Learned estimates of DFT results for real and hypothetical materials:

crystal, method, remark, band offset VBM(K0.5Ag0.5Nb0.5Sb0.5O3) − VBM(AgSbO3) [eV]
"K0.5Ag0.5Nb0.5Sb0.5O3/AgSbO3 heterojunction, pseudomorphic on Ba0.5Sr0.5Sn0.25Ge0.75O3(001)", an ML model of a dielectric-dependent hybrid + spin-orbit coupling, this method failed a lab check, -0.56